Estimates, from a fitted model

Columns: ML-estimated band-gap energy [electron volts]; ML-estimated formation enthalpy [eV/atom]; ML-estimated thermal conductivity λ [W/(m K)]; ML-estimated polycrystalline shear modulus [GPa]
Rb4HgP2 1.40 -0.47 1.0 7.5
Y0.2La0.8NbO4 4.36 -3.42 2.3 48.1
CsCu0.05Ag0.95Br3 1.30 -1.10 0.41 7.3
Ba0.95NaMg0.05AlS3 4.04 -1.81 1.1 20.2
Li1.5Cu0.5FeSnSe4 1.06 -0.68 1.9 16.0
Cu1.85Zn1.1SnS3.854Se0.246 1.44 -0.59 3.2 29.1
Zn0.6Ca0.4O 4.05 -2.38 5.6 45.5
Ga1.68Sb0.32Te0.006 0.66 -0.06 12 28.5
Li2Fe3Ag3S7 1.15 -0.60 2.2 15.0
K3Ta3Ga0.8In1.2O12 4.14 -2.67 1.9 53
EuVCuO3 1.09 -2.44 2.6 56
CsAl5Zn4S12 3.93 -1.30 1.7 22.9
ordered ZnSb0.5P1.5 1.41 -0.28 5.0 37.9
Cu2O0.9N0.1 2.33 -0.50 4.0 10.2
MgErCuS3 2.54 -1.62 1.4 35.5
CrAg(AsSe3)2 0.88 -0.28 0.9 15.7